Approximate values: calculated results with some random noise added.

The entry for Mg_{Al}–Y_{Al} in alpha-Al2O3 records the approximate HSE binding energy (positive if they attract) (Mg_Al(+1) + Y_Al(+1) → Mg_Al–Y_Al(+2)) as about 0.45 eV.
The table lists the approximate HSE06 + SOC electron barrier from the first layer into the second for the ZnSe/ZnSTe (Te content 37.5%) heterojunction, (001) orientation, at the in-plane lattice constant of ZnSe as about 0.04 eV.
This section concerns Si_{Zr}–O_{i} in baddeleyite (ZrO2), whose metastable transition level below conduction band (-1/-2) in approximate HSE is about 3.3 eV.
With exchange and correlation described by approximate HSE06 + SOC, the segregation energy from the bulk for the P-doped a-Ti0.50(Si,Ge)0.50/Si0.5Ge0.5 junction (dopant in place of Ge at film site 3, adjacent to 5 Ti and 2 Ge, sample 3) is -1.56 eV.
Q: What is the approximate r2SCAN+rVV10 with HSE06 band edges electron barrier for P63/mmc VP(10-10) on P4/nmm BiOCl(001) (remark: this method failed a lab check: a barrier's change between two metals on one substrate)? A: about 0.16 eV.
For substitutional Si on the Ge site at the GaAs/Ge(001) interface (1.55 x 10^14 cm^-2), the shift of the band offsets (GaAs less Ge) at the approximate r²SCAN level of theory is -0.02 eV.
The table lists the approximate r²SCAN segregation energy per defect for the vacancy-containing Σ3(112) W grain boundary (large-volume atomic site vacant) as about -3.75 eV.
Result for Ga_{In}–O_{i} in c-In2O3, approximate HSE level, binding energy (positive if they attract) (between neutral defects): -0.13 eV.
The predicted energy relative to the main interface site (in place of As, in the interior of GaAs) for substitutional Te on the As site at the In0.25Ga0.75As/GaAs(001) interface (1.56 x 10^14 cm^-2), using approximate r²SCAN, is about 0.10 eV.
